Ba8Hg2AlMoTe12 in P1, #1 by ML-r²SCAN+rVV10 → largest atomic moment 2.49 μB
Co2BiRh3Se2S6 in R-3m, #166 by ML-r²SCAN+rVV10 → largest atomic moment 2.01 μB
Ca5Ni7Ge6 in C2/m, #12 by ML-DFT-r2SCAN → largest atomic moment 0.219 μB
FMoCo2Si2 in Pmc21, #26 by ML-r²SCAN+rVV10 → largest atomic moment 0.69 μB
PdFeO2 in Pc by ML-r²SCAN+U → largest atomic moment 3.9 μB
EuNi6O8 in Fm-3m by ML-DFT-r2SCAN → largest atomic moment 5.7 μB
MnFe4Co6B in Immm by ML-DFT-r2SCAN → largest atomic moment 3.37 μB
CaYNbVO6 in Pc, #7 by ML-r²SCAN+U+rVV10 → largest atomic moment 2.07 μB
W12Ta3MoO28 in P1, #1 by ML-DFT-r2SCAN → largest atomic moment 1.47 μB
CsMo6Ge2 in P4/mmm, #123 by ML-DFT-r2SCAN → largest atomic moment 0.155 μB
MgCrF8 in I4/m by ML-r²SCAN+U+rVV10 → largest atomic moment 1.37 μB
Cr2TaO3 in P-62m, #189 by ML-DFT-r2SCAN → largest atomic moment 2.86 μB
Tl2CoF4 in I4/mmm, #139 by ML-DFT-r2SCAN → largest atomic moment 2.58 μB
NiMn2Ti3(NbO4)6 in R3, #146 by ML-r²SCAN+U → largest atomic moment 4.2 μB
Ti3Co2Zn2 in I4/mmm, #139 by ML-DFT-r2SCAN → largest atomic moment 1.41 μB
KLa12Sn2CoS24 in R-3 by ML-DFT-r2SCAN → largest atomic moment 2.15 μB
YVW2C4 in P-3m1, #164 by ML-DFT-r2SCAN → largest atomic moment 0.52 μB
Ce3Sr in Pm-3m, #221 by ML-r²SCAN+rVV10 → largest atomic moment 1.22 μB
SrMnGeO5 in Amm2, #38 by ML-r²SCAN+U+rVV10 → largest atomic moment 2.54 μB
CaAc3La3CuO10 in P1, #1 by ML-r²SCANh → largest atomic moment 0.369 μB
BiNiO4 in Pna21, #33 by ML-DFT-HSE06 → largest atomic moment 1.17 μB
Gd2Pd2O5 in Fd-3m, #227 by ML-DFT-r2SCAN → largest atomic moment 7.0 μB
Mn2NiGe2BrO2F7 in P21/c by ML-r²SCAN+U → largest atomic moment 4.2 μB
RhNi2Ga4 in R-3m, #166 by ML-DFT-r2SCAN → largest atomic moment 0.229 μB
Zr3V2Ge3 in P63/mcm, #193 by ML-r²SCAN+rVV10 → largest atomic moment 1.39 μB
ordered Hf0.5Zr0.5V in P4/mmm, #123 by ML-DFT-r2SCAN → largest atomic moment 2.37 μB
V4In3Ga3O14 in P2, #3 by ML-DFT-HSE06 → largest atomic moment 1.51 μB
Mg2FePdF6 in R3, #146 by ML-DFT-HSE06 → largest atomic moment 3.50 μB
BaCu3H6S6IBr in R-3m by ML-r²SCAN+U → largest atomic moment 0.335 μB
HfPaNi11Ge4 in P4/mmm, #123 by ML-DFT-r2SCAN → largest atomic moment 0.311 μB
CrPt2AlC in Cmcm, #63 by ML-DFT-PBEsol → largest atomic moment 1.19 μB
TiVO4 in P21/c, #14 by ML-r²SCAN+U → largest atomic moment 0.80 μB